These calculated values have been blurred a little, so none is exact.

The approximate DFT-r2SCAN prediction for the activation barrier for 3D migration (upper bound) of K hopping between interstitial positions in zircon-type ZrSiO4 (No. 141, +1 charge state) is about 2.30 eV.
The entry for B for Si in the film (site 4, with 3 Ti, 2 Ge and 2 Si as neighbours) at a contact of amorphous Ti0.50(Si,Ge)0.50 on Si0.5Ge0.5, sample 4 records the approximate r2SCAN (VASP, relaxed, cells: 2) E_seg (bulk → site) as about -0.22 eV.
Based on approximate DFT-HSE06, the highest saddle-point energy for solute jumps for v_O-mediated C_O diffusion in β-Ga2O3 (No. 12, neutral) is estimated at 2.60 eV.
The three-dimensional migration energy obtained with approximate DFT-HSE06 for Pt migration by the interstitial mechanism in GaSb (F-43m, zinc-blende, charge 0) is 0.4 eV.
Evaluating the E_seg (bulk → site) for the P-on-Si defect in atomic layer 3 (site 1, next to 4 Si atoms) of the Si/amorphous Pt0.50Si0.50 junction, sample 3 with approximate r2SCAN (Ansatz, on VASP's structure) gives -1.09 eV.
The short answer is that the approximate r2SCAN+rVV10 with HSE06 band edges conduction band discontinuity ΔE_c (positive if higher in ZnAs) for orthorhombic ZnAs (010) on a cubic SrN2O6 (110) substrate is -0.38 eV.
We consider the F–Y complex (F_O–Y_Hf) in monoclinic HfO2 (No. 14), for which the approximate DFT-r2SCAN lowest energy found relative to the nearest-neighbour configuration for defects 3.73 Å apart in charge state 0 is about 0.31 eV.
Turning to a β-AlGaO3/β-Al0.75Ga1.25O3 heterostructure (substrate: β-AlGaO3(001)) (remark: this method failed a lab check: barrier for holes), the approximate dielectric-dependent hybrid+SOC valence band discontinuity ΔE_v (positive if higher in β-AlGaO3) amounts to about -0.31 eV.
Density functional theory with approximate PBE0 puts the pair binding energy (energy cost of separating the pair) for Ga_Hf^{-} + W_Hf^{+} ⇌ (Ga_Hf–W_Hf)^{0} for the Ga–W complex (Ga_Hf–W_Hf) in ordered Hf0.5Zr0.5O2 (No. 7, ordered alloy) (remark: a level of Ga_Hf–W_Hf may be missing) at 0.0 eV.
System: the Al–N complex (Al_Y–N_O) in cubic Y2O3 (No. 206); functional: approximate DFT-r2SCAN; (3+/2+) thermodynamic transition level above the valence band edge: 1.29 eV.
The pair binding energy (energy cost of separating the pair) for Na_Ca^{-} + Y_Ca^{+} ⇌ (Na_Ca–Y_Ca)^{0} for the Na–Y complex (Na_Ca–Y_Ca) in fluorite CaF2, according to approximate PBE0, is about 0.19 eV.
Density functional theory with approximate r2SCAN+rVV10 with HSE06 band edges puts the conduction band discontinuity ΔE_c (positive if higher in GaS) for a GaS/Mo0.75W0.25S2 heterobilayer at 0.27 eV.
Note that the approximate r2SCAN (VASP, relaxed) ΔSBH for electrons for As for Si in plane 4 (site 1, with 4 Si as neighbours) at a contact of amorphous Ti0.50Si0.50 on Si, wide sample 6 is about -0.5 eV.
Here the ΔE_seg (bulk Si → interface) for the Si/Si0.75Ge0.25(001) heterostructure with B replacing an interfacial Ge or Si atom (impurity sheet density 0.83×10¹⁴ cm⁻²) (remark: the alloy is an ordered stand-in) is given by approximate DFT-r2SCAN as -0.10 eV.
